Machine-learning estimates for real and hypothetical materials (not calculations).

ML-r²SCAN run on trigonal Cu7AgRh12 (P3m1, trigonal) finished: lowest of the three principal unscreened plasma energies = 3.3 eV
ML-r²SCAN run on monoclinic Ca2Rh2Ba3Ga (Cm, monoclinic) finished: lowest of the three principal unscreened plasma energies = 1.7 eV
ML-r²SCAN run on Ti2RhAl3 (P63/mmc) finished: lowest of the three principal unscreened plasma energies = 2.3 eV
ML-r²SCAN run on trigonal AlCu3Sn2 (P-3m1, trigonal) finished: lowest of the three principal unscreened plasma energies = 6.7 eV
ML-r²SCAN run on rhombohedral BeFe8Si2B3 (R-3m, rhombohedral) finished: lowest of the three principal unscreened plasma energies = 2.4 eV
ML-r2SCAN+rVV10 run on rhombohedral CaBiSbAuSe (R3m, rhombohedral) finished: lowest of the three principal unscreened plasma energies = 2.3 eV
ML-r²SCAN run on Pt2Ga6Al (Fm-3m) finished: lowest of the three principal unscreened plasma energies = 6.1 eV
ML-r2SCAN+rVV10 run on tetragonal SrMnGaBi (P4/nmm, tetragonal) finished: lowest of the three principal unscreened plasma energies = 0.4 eV
ML-r²SCAN run on trigonal CrReBe4 (P-3m1, trigonal) finished: lowest of the three principal unscreened plasma energies = 2.3 eV
ML-r2SCAN+rVV10 run on Mg3AgSb3 (R-3m) finished: lowest of the three principal unscreened plasma energies = 2.1 eV
ML-r²SCAN run on orthorhombic LaPdAu2Zn2 (Cmmm, orthorhombic) finished: lowest of the three principal unscreened plasma energies = 4.3 eV
ML-r²SCAN run on tetragonal Y2Ru5InB2 (P4/mbm, tetragonal) finished: lowest of the three principal unscreened plasma energies = 2.7 eV
ML-r²SCAN run on tetragonal CaLa2HfMg30Ag (P4/nmm, tetragonal) finished: lowest of the three principal unscreened plasma energies = 2.5 eV
ML-r²SCAN run on monoclinic Ti2CuAl (P2_1/m, monoclinic) finished: lowest of the three principal unscreened plasma energies = 2.3 eV
ML-r²SCAN run on hexagonal HfIrAl (P-62m, hexagonal) finished: lowest of the three principal unscreened plasma energies = 2.6 eV
ML-r²SCAN run on TiCoPtNi (Pmmm) finished: lowest of the three principal unscreened plasma energies = 3.1 eV
ML-r²SCAN run on tetragonal Ir2RhSi (P4mm, tetragonal) finished: lowest of the three principal unscreened plasma energies = 5.1 eV
ML-r²SCAN run on hexagonal Hf3Ni2IrIn3 (P-62m, hexagonal) finished: lowest of the three principal unscreened plasma energies = 1.5 eV
ML-r²SCAN run on orthorhombic ZrTa6Ti7Sn2 (Pmma, orthorhombic) finished: lowest of the three principal unscreened plasma energies = 2.1 eV
ML-r²SCAN run on Ti3Ga (Pm-3n) finished: lowest of the three principal unscreened plasma energies = 2.6 eV
ML-r²SCAN run on Sr4Ga2Pt (R-3m) finished: lowest of the three principal unscreened plasma energies = 2.0 eV
ML-r²SCAN run on tetragonal SrAu4Zn4 (I4/m, tetragonal) finished: lowest of the three principal unscreened plasma energies = 4.8 eV
ML-r2SCAN+rVV10 run on tetragonal Sr2Al4AgBi3 (P-4m2, tetragonal) finished: lowest of the three principal unscreened plasma energies = 1.4 eV
ML-r²SCAN run on tetragonal TaNbZn4Ga2 (P4/mmm, tetragonal) finished: lowest of the three principal unscreened plasma energies = 4.1 eV
ML-r²SCAN run on tetragonal ScTa4Fe5 (P4/mmm, tetragonal) finished: lowest of the three principal unscreened plasma energies = 2.5 eV
ML-r²SCAN run on rhombohedral Lu4Hf9Nb3Si12W4 (R-3m, rhombohedral) finished: lowest of the three principal unscreened plasma energies = 1.9 eV
ML-r²SCAN run on monoclinic Nb3Pd7Ga4 (C2/m, monoclinic) finished: lowest of the three principal unscreened plasma energies = 2.2 eV
ML-r²SCAN run on monoclinic Ca2MgIr2Zn3 (Cm, monoclinic) finished: lowest of the three principal unscreened plasma energies = 2.7 eV
ML-r²SCAN run on orthorhombic Ba2RuAs3 (Pmm2, orthorhombic) finished: lowest of the three principal unscreened plasma energies = 1.5 eV
ML-r²SCAN run on hexagonal SrPt3Ge2 (P6_3/mmc, hexagonal) finished: lowest of the three principal unscreened plasma energies = 1.9 eV
ML-r²SCAN run on orthorhombic LaRh2Ag5 (Immm, orthorhombic) finished: lowest of the three principal unscreened plasma energies = 3.4 eV
ML-r²SCAN run on TiCu4Al3 (I4/mmm) finished: lowest of the three principal unscreened plasma energies = 3.5 eV